ML estimates (not calculations):

We ran ML-r2SCAN+U on BaNi2Cl6 in No. 162 and found that its C44 is 18.1 GPa.

When WRe5 in C2/m is calculated with ML-DFT-r2SCAN, the C44 is 199.5 GPa.